A fitted model's guesses for possibly hypothetical materials

[ML-HSE06] CdInPSe in R3m, Ag on Cd's site (remark: further charges may be stable): acceptor level (0/−1) above Ev = 0.35 eV
[ML-HSE06] CuHgSeBr in Pmma, O dopant on a Br site (remark: further charges may be stable): acceptor level (0/−1) above Ev = 0.52 eV
[ML-r²SCAN with HSE06 band edges] La2Sn2O7 in C2/m, N dopant on an O site (remark: further charges may be stable): acceptor level (0/−1) above Ev = 2.26 eV
[ML-r²SCAN+rVV10 with HSE06 band edges] KAlTeSe in Fmmm, Al-site vacancy (remark: further charges may be stable): acceptor level (0/−1) above Ev = 1.05 eV
[ML-r²SCAN with HSE06 band edges] Ba2YSbO6 in Fm-3m, C on O's site (remark: further charges may be stable): acceptor level (0/−1) above Ev = 3.26 eV
[ML-DD-RSH-CAM] NaZnAlS3 in Pmn21, Al-site vacancy (remark: further charges may be stable): acceptor level (0/−1) above Ev = 1.94 eV
[ML-DD-RSH-CAM] Nb3SBr7 in P3m1, H at an interstitial site (remark: further charges may be stable): acceptor level (0/−1) above Ev = 1.64 eV
[ML-DD-RSH-CAM] MoSeS in R3m, interstitial H (remark: further charges may be stable): acceptor level (0/−1) above Ev = 1.21 eV
[ML-HSE06] SrGa2Ge2O8 in P21/c, Pt dopant on a Ga site (remark: further charges may be stable): acceptor level (0/−1) above Ev = 3.68 eV
[ML-HSE06] Na2BiSbSe4 in P21/m, Se antisite on the Na site (remark: further charges may be stable): acceptor level (0/−1) above Ev = 0.70 eV
[ML-r²SCAN+rVV10 with HSE06 band edges] C14H6Ag2N2O10U in P-1, N-site vacancy (remark: further charges may be stable): acceptor level (0/−1) above Ev = 2.13 eV
[ML-r²SCAN with HSE06 band edges] Ba4Ga2O7 in P21/c, Mn dopant on a Ba site (remark: further charges may be stable): acceptor level (0/−1) above Ev = 4.07 eV
[ML-r²SCAN+rVV10 with HSE06 band edges] As2Se3 in Pnma, N dopant on a Se site (remark: further charges may be stable): acceptor level (0/−1) above Ev = 0.10 eV
[ML-r²SCAN with HSE06 band edges] BaLaSbO5 in P21, Sc dopant on a Ba site (remark: further charges may be stable): acceptor level (0/−1) above Ev = 3.57 eV
[ML-r²SCAN+rVV10 with HSE06 band edges] Rb2Se2 in P-62m, F dopant on a Se site (remark: further charges may be stable): acceptor level (0/−1) above Ev = 0.79 eV
[ML-r²SCAN with HSE06 band edges] IrSbSe in P213, Al dopant on a Se site (remark: further charges may be stable): acceptor level (0/−1) above Ev = 0.14 eV
[ML-DD-RSH-CAM] MgGa2SiN4 in I-42m, N vacancy (remark: further charges may be stable): acceptor level (0/−1) above Ev = 4.39 eV
[ML-HSE06] P3N5 in C2/c, native N interstitial (remark: further charges may be stable): acceptor level (0/−1) above Ev = 2.63 eV
[ML-DD-RSH-CAM] Sr3Si8P14 in P21/c, P vacancy (remark: further charges may be stable): acceptor level (0/−1) above Ev = 1.27 eV
[ML-DD-RSH-CAM] MgSnGe2Pb2Se6 in R3m, Se on Pb's site (remark: further charges may be stable): acceptor level (0/−1) above Ev = 0.18 eV
[ML-DD-RSH-CAM] NaLi3Ag2Sb2 in P-4m2, Ag antisite on the Li site (remark: further charges may be stable): acceptor level (0/−1) above Ev = 0.60 eV
[ML-r²SCAN+rVV10 with HSE06 band edges] KCeAgSe3 in P21/m, Ag vacancy (remark: further charges may be stable): acceptor level (0/−1) above Ev = 0.28 eV
[ML-HSE06] Rh17O21N3 in P1, N vacancy (remark: further charges may be stable): acceptor level (0/−1) above Ev = 1.23 eV
[ML-HSE06] Ce5InS9 in P-1, S antisite on the In site (remark: further charges may be stable): acceptor level (0/−1) above Ev = 0.72 eV